Output of a DFT surrogate:

We ran ML-DFT-r2SCAN on largely disordered Pb3Ti on a-ZrO2 (remark: a learned potential made the glass) and found that its unrelaxed W_sep is 1.19 J m⁻². We ran ML-DFT-r2SCAN on Os3Ir on amorphous SiO2 (remark: a learned potential made the glass) and found that its unrelaxed W_sep is 0.79 J m⁻².